Estimates, from a fitted model

# ML-estimated lattice thermal conductivity κ_L [W/m·K]; ML-estimated linear thermal expansion coefficient [ppm/K]; ML-estimated bulk modulus B [GPa]
AgYSe2 (Fm-3m): 0.91, 14, 54
NiBSe (Pbca): 10.9, 11, 110
Cd2MgAs2: 1.03, 17, 56
Ca3P3Ga: 2.45, 13, 56
Eu0.445Ce0.445Ru4As12.02: 3.61, 9, 130
Nb0.8CoSb0.95Bi0.05: 3.88, 9, 140
Tb0.55La0.45RhIn5 (P4/mmm): 2.40, 15, 75
Mn0.81Co0.2Zn0.8Sb: 2.15, 16, 59
TiCoGe: 7.8, 11, 170
Sm3Cu4Ge4: 4.09, 14, 100
NaNiAs: 2.95, 25, 49
Ru0.71Co0.29P2 (Pnnm): 24.4, 7.1, 190
BaCu2S4Si (I222): 1.35, 12, 67
Ru2CrPb: 4.32, 10, 190
HoGaAs2: 3.72, 11, 79
Bi1.73Sb0.27Te1.7Se1.3: 0.87, 16, 42
Cu0.9Ag0.1InTe2: 3.02, 9, 41
MoTeAs2: 4.58, 11, 80
Sb2Te0.7Ge0.3Ru: 1.67, 10, 90
BaGa2Ge2: 3.43, 16, 54
AgO2: 18.6, 13, 79
Bi2SI: 0.74, 18, 36
Y2Zn3As4: 2.49, 12, 65
Rb2Ga2Sb3: 1.12, 22, 25
SrBe2Sb2 (P-3m1): 7.5, 12, 54
ZnCuP: 2.14, 15, 90
Ca5Ga2Bi6: 0.89, 19, 41
ErNSb: 4.89, 11, 74
In2FeTe: 1.53, 18, 51
CdAg2SnBi6Te13: 0.466, 17, 33
TbSbSe: 3.16, 14, 74
Ta0.81Co0.9Rh0.1Sb: 2.68, 9, 150